Surrogate-model predictions

{"formula": "α-Al2O3", "sg": "R-3c", "case": "Sc on Al's site next to interstitial Co", "xc": "estimated HSE06 hybrid DFT", "remark": "shallow levels aren't counted", "(2−/3−) defect level above the top of the valence band [eV]": 8.11}
{"formula": "monoclinic ZrO2", "sg": "P21/c", "case": "(N_O–Cu_i) defect complex", "xc": "ML-HSE06 hybrid DFT", "remark": "shallow levels aren't counted", "(6+/4+) defect level above the top of the valence band [eV]": 1.14}
{"formula": "beta-Ga2O3", "case": "(Mo_Ga–Na_Ga) defect complex", "xc": "ML-estimated HSE06 hybrid DFT", "remark": "shallow levels aren't counted", "(2+/1+) defect level above the top of the valence band [eV]": 0.71}
{"formula": "monoclinic HfO2", "sg": "P21/c", "case": "Cd on Hf's site next to interstitial Co", "xc": "surrogate HSE06 hybrid DFT", "remark": "shallow levels aren't counted", "(1−/2−) defect level above the top of the valence band [eV]": 4.52}